Estimated by a model fitted to DFT

At the surrogate HSE06 hybrid DFT level, a defect pair of a substitutional Pd impurity and F at an interstitial site (Pd(C)–F(i)) in diamond (C) (remark: shallow levels aren't counted) shows a transition level above valence band (-1/-2) of 4.32 eV.

At the estimated r2SCAN meta-GGA level, Hf hopping between interstitial positions in AlN (neutral) shows a migration barrier of 1.85 eV.

At the ML-estimated HSE06 hybrid DFT level, a defect pair of Mn at the In position and vanadium at an interstitial site in bixbyite In2O3 (Ia-3) (remark: shallow levels aren't counted) shows a transition level above valence band (+4/+3) of 0.15 eV.

At the ML-estimated r2SCAN meta-GGA level, vacancy-assisted diffusion of substitutional P on O sites in HfO2 (P21/c) (monoclinic, +1 charge state) shows a migration barrier of 2.55 eV.

At the estimated HSE06 hybrid DFT level, B on Zn's site next to P on O's site in wurtzite ZnO (P63mc) shows a binding energy (positive if they attract) (Fermi level at the valence band's top) of 0.56 eV.

According to surrogate HSE06 hybrid DFT, a defect pair of Be at the C position and Pd at the Si position (BeC–PdSi) in 4H-SiC has a binding energy (positive if they attract) (Be_C(-1) + Pd_Si(-1) → Be_C–Pd_Si(-2)) of 0.98 eV.

At the ML-predicted HSE06 hybrid DFT level, a defect pair of B at the Zr position and Sc at the Zr position (BZr–ScZr) in zircon (ZrSiO4) shows a binding energy (positive if they attract) (B_Zr(-1) + Sc_Zr(-1) → B_Zr–Sc_Zr(-2)) of -0.15 eV.

At the ML-estimated HSE06 hybrid DFT level, a defect pair of Ca at the Zn position and Sn at the Ga position (CaZn–SnGa) in ZnGaInO4 (P2/m) (an ordered alloy) shows a binding energy (positive if they attract) (Fermi level at the conduction band's bottom) of 0.02 eV.

According to estimated HSE06 hybrid DFT, a defect pair of C at the O position and Mn at an interstitial site (C(O)–Mn(i)) in ordered Hf0.5Zr0.5O2 (Pc) (an ordered alloy) has a binding energy (positive if they attract) (C_O(+6) + Mn_i(+2) → C_O–Mn_i(+8)) of -1.15 eV.

According to ML-HSE06 hybrid DFT, a defect pair of Cd at the Cu position and N at the O position (CdCu–NO) in Cu2O (Pn-3m) has a binding energy (positive if they attract) (Cd_Cu(+1) + N_O(-1) → Cd_Cu–N_O(0)) of 1.02 eV.

According to ML-estimated HSE06 hybrid DFT, B on Sn's site next to Ca on Sn's site in rutile SnO2 (P42/mnm) (remark: shallow levels aren't counted) has a transition level above valence band (+1/0) of 0.59 eV.

At the ML-predicted HSE06 hybrid DFT level, a defect pair of Ta at the W position and Ti at the W position (TaW–TiW) in 2H-WSe2 (remark: shallow levels aren't counted) shows a transition level below conduction band (-1/-2) of 0.8 eV.

According to ML-HSE06 hybrid DFT, Ag on La's site next to interstitial H in hexagonal La2O3 (P-3m1) has a binding energy (positive if they attract) (Fermi level at mid-gap) of 0.88 eV.

At the estimated HSE06 hybrid DFT level, Se on O's site next to Zr on Si's site in alpha-quartz SiO2 (P3221) shows a binding energy (positive if they attract) (Se_O(0) + Zr_Si(0) → Se_O–Zr_Si(0)) of 0.14 eV.

At the surrogate HSE06 hybrid DFT level, a defect pair of a substitutional Pd impurity and vanadium at an interstitial site in Si (remark: shallow levels aren't counted) shows a transition level above valence band (+1/0) of 0.64 eV.

At the surrogate HSE06 hybrid DFT level, a defect pair of C at the O position and a Ti self-interstitial (C(O)–Ti(i)) in rutile TiO2 (P42/mnm) shows a binding energy (positive if they attract) (C_O(+4) + Ti_i(+4) → C_O–Ti_i(+8)) of -0.5 eV.

According to estimated HSE06 hybrid DFT, a defect pair of Nb at the Zr position and C at an interstitial site (Nb(Zr)–C(i)) in baddeleyite (ZrO2) (remark: shallow levels aren't counted) has a transition level above valence band (+1/-1) of 3.24 eV.

According to ML-estimated r2SCAN meta-GGA, O migration by the vacancy mechanism in CdTe (F-43m) (zinc-blende, on Te's site, paired with a vacancy of Te, charge +2) has a migration barrier of 1.44 eV.

According to surrogate HSE06 hybrid DFT, a defect pair of B at the Si position and C at the Hf position (BSi–CHf) in zircon-type HfSiO4 (remark: shallow levels aren't counted) has a transition level above valence band (+3/+2) of 0.04 eV.

According to ML-HSE06 hybrid DFT, Sb hopping between interstitial positions in CaF2 (Fm-3m) (fluorite-type, +1 charge state) has a migration barrier of 1.1 eV.

At the surrogate r2SCAN meta-GGA level, vacancy-assisted diffusion of substitutional S on Cu sites in Cu shows a migration barrier of 0.83 eV.

At the surrogate HSE06 hybrid DFT level, a defect pair of Hf at the Y position and vanadium at an interstitial site in cubic Y2O3 (Ia-3) (remark: shallow levels aren't counted) shows a transition level above valence band (+3/+2) of 3.04 eV.

According to surrogate HSE06 hybrid DFT, a defect pair of Mo at the Ga position and Ti at the Ga position (MoGa–TiGa) in β-Ga2O3 (remark: shallow levels aren't counted) has a transition level above valence band (+4/+3) of 1.04 eV.

At the estimated HSE06 hybrid DFT level, interstitial Cl next to interstitial H in α-quartz GeO2 (P3121) (remark: shallow levels aren't counted) shows a transition level above valence band (+2/0) of 2.4 eV.